Estimated by a model fitted to DFT

[estimated r2SCAN+rVV10] Fm-3m Rh(110) on Fd-3m LuRh2(111): work of separation per unit area = 4.33 J m-2
[estimated r2SCAN+rVV10] Ti3Al(0001)/Fe3Si(111): work of separation per unit area = 3.86 J m-2
[estimated r2SCAN+rVV10] AgLaOS(001)/AlInP2(001) [zincblende (100)]: work of separation per unit area = 2.03 J m-2
[estimated r2SCAN+rVV10] HfGe2(010)/NdPt2(110): work of separation per unit area = 3.27 J m-2
[estimated r2SCAN+rVV10] P63/mcm Y5Ge3(10-10) on P42/ncm AuI(001) (remark: this method failed a lab check: work of separation): work of separation per unit area = 1.83 J m-2
[estimated r2SCAN+rVV10] P21/m ZrSe3(001) on Fm-3m K2S(111): work of separation per unit area = 0.29 J m-2
[estimated r2SCAN+rVV10] NbAs(103)/RbYS2(0001) (remark: this method failed a lab check: work of separation): work of separation per unit area = 0.32 J m-2
[estimated r2SCAN+rVV10] Imm2 Cu2SnTe3(121) on Pm-3m YPd3(111): work of separation per unit area = 2 J m-2
[estimated r2SCAN+rVV10] CuAl2(211)/Pb(100): work of separation per unit area = 1.31 J m-2
[estimated r2SCAN+rVV10] CuInS2(110)/RbSmO2(10-14): work of separation per unit area = 0.8 J m-2
[estimated r2SCAN+rVV10] VRh3(100)/CdP2(100) (remark: this method failed a lab check: work of separation): work of separation per unit area = 2.66 J m-2
[estimated r2SCAN+rVV10] ScRh3(110)/PrPt2(110): work of separation per unit area = 4.26 J m-2
[estimated r2SCAN+rVV10] Mo3Al2C(100)/RbBr(100) (remark: this method failed a lab check: work of separation): work of separation per unit area = 0.75 J m-2
[estimated r2SCAN+rVV10] NdCd(110)/NdSF(001) (remark: this method failed a lab check: work of separation): work of separation per unit area = 1.43 J m-2
[estimated r2SCAN+rVV10] Ni3Sn4(100)/HoRh(110): work of separation per unit area = 2.74 J m-2
[estimated r2SCAN+rVV10] HgIn(01-12)/ZrN(100): work of separation per unit area = 1.4 J m-2
[estimated r2SCAN+rVV10] Ni3N(10-11)/LaH2(110): work of separation per unit area = 2.65 J m-2
[estimated r2SCAN+rVV10] PrHg(100)/cubic CdS(100) (remark: this method failed a lab check: work of separation): work of separation per unit area = 2.52 J m-2
[estimated r2SCAN+rVV10] TbZn(100)/ScNbO4(010) (remark: this method failed a lab check: work of separation): work of separation per unit area = 2.34 J m-2
[estimated r2SCAN+rVV10] LaGa2(10-12)/MgGeAs2(001) (remark: this method failed a lab check: work of separation): work of separation per unit area = 2.06 J m-2
[estimated r2SCAN+rVV10] Pt(111)/Sc4C3(110) (remark: this method failed a lab check: work of separation): work of separation per unit area = 3.53 J m-2
[estimated r2SCAN+rVV10] Tc(0001)/BaNiF6(10-10) (remark: this method failed a lab check: work of separation): work of separation per unit area = 1.96 J m-2
[estimated r2SCAN+rVV10] Al(001) in contact with NbSi2(0001) (remark: this method has passed no lab check, and failed one on pairs that react): interface separation energy = 2.83 J m-2
[estimated r2SCAN+rVV10] NiS(10-11)/LaGa2(0001): work of separation per unit area = 3.24 J m-2
[estimated r2SCAN+rVV10] GaSe(0001) [P6_3/mmc]/Li2ZrF6(10-11): work of separation per unit area = 0.18 J m-2
[estimated r2SCAN+rVV10] KMgF3(100)/NaBiO3(0001): work of separation per unit area = 0.53 J m-2
[estimated r2SCAN+rVV10] WSe2(0001)/KZnF3(110): work of separation per unit area = 0.26 J m-2
[estimated r2SCAN+rVV10] TiSi2(010) [Fddd]/NdGa2(10-11): work of separation per unit area = 2.24 J m-2
[estimated r2SCAN+rVV10] Pmn21 Cu2CdSiS4(010) on P-3m1 CaZn2As2(10-11): work of separation per unit area = 0.49 J m-2
[estimated r2SCAN+rVV10] TaN(10-10) [P-6m2]/Lu(10-10): work of separation per unit area = 3.38 J m-2
[estimated r2SCAN+rVV10] TaP(001)/Ti(10-10): work of separation per unit area = 5.01 J m-2
[estimated r2SCAN+rVV10] hexagonal Co(0001)/hexagonal CdS(11-20) (remark: this method failed a lab check: work of separation): work of separation per unit area = 1.57 J m-2